Q: What does ML-r2SCAN+D3 give for amorphous Sb37Se34Si11Te18 (remark: a learned potential made the glass)?
A: The formation energy is -0.13 eV/atom.

Task: estimate the ML-r2SCAN meta-GGA result for amorphous Al59Se41 oxynitride with 28% N (remark: a learned potential made the glass).
Answer: formation energy -2.06 eV/atom